# Estimates from a network trained on simulations for known or invented materials (not first-principles results)

V2Ir5Pt (space group Amm2); ML-DFT (PBEsol); ρ(300 K): 19.3 μΩ cm
NbMoB (space group Cmcm); ML-r2SCAN meta-GGA; ρ(300 K): 13.4 μΩ cm